Neural-network predictions for possibly hypothetical materials.

At the ML-r²SCAN+rVV10 with HSE06 band edges level, the ZrSiTe–ML PtSe2 interface (remark: this method failed a lab check) shows an electron Schottky barrier of 0.95 eV.
At the ML-DFT-r2SCAN level, Sc2NiGa4Si2 (I4/mmm) shows a ΔE_f of -0.50 eV per atom.